Estimates only: a machine-learned model predicted what each named method would give, and no value below is a calculation or measurement. Some random noise has been added.

At the ML-HSE06 hybrid DFT level, the pair binding energy for neutral pair from neutral constituents (positive = bound) for the $\mathrm{S_{O}}$-$\mathrm{Zn_{i}}$ complex in C-type Y$_{2}$O$_{3}$ is 0.8 eV.
For the interfacial dopant segregation energy for an interstitial Au atom at an interface site in the Cr/Si(111) stack (remark: an idealized interface), the ML-r2SCAN meta-GGA value is -2.7 eV.
As for a pair made of a substitutional chromium atom and copper at an interstitial site in diamond cubic elemental silicon (Fd-3m), the Eb (neutral defects, energy released on pairing) with ML-HSE06 hybrid DFT comes out at about 3.2 eV.
ML-r2SCAN meta-GGA predicts the dopant segregation energy (positive if the dopant prefers the semiconductor interior to every interface site) for the Cr_i defect at the buried interface of TiRu (relaxed from COD 1537946)-covered Si(001) (remark: an idealized interface) to be -2.5 eV.
For Te substituting for Si at the Cu/Si(111) interface (remark: an idealized interface), ML-r2SCAN meta-GGA gives the interfacial dopant segregation energy as -0.96 eV.
The ML-r2SCAN meta-GGA data give the segregation energy for the Ru_i defect at the junction of a-La₀.₆Al₀.₄O₁.₅ and Ge(001) (remark: an idealized interface; a learned potential made the glass) as -0.3 eV.
If ML-r2SCAN meta-GGA is used for an extra Nb atom between lattice sites in the interfacial region of VSi₂/Si(110) (remark: an idealized interface), the resulting interface segregation energy is -2.99 eV.
The association energy (neutral defects, positive means attraction) for the Vac_N–Nb_Ga pair in gallium mononitride, according to ML-HSE06 hybrid DFT, is 0.8 eV.
With ML-r2SCAN meta-GGA, the segregation energy (dopant energy at the best interface site minus that inside the semiconductor) for one Co atom in an interstitial position at the interface between a-In₀.₉P₀.₁O₁.₆ and Si(001) (remark: an idealized interface; a learned potential made the glass) is -0.4 eV.
Here the work of separation (relaxed separated slabs minus the joined interface, per unit area, with the impurity on its preferred side) for the Ta(110)/molybdenum disilicide-structured MoSi₂(001) boundary decorated with F at a dose of 9.8e14 cm^-2 (remark: not checked against measurements) is given by ML-r2SCAN meta-GGA as about 0.0 J m-2.
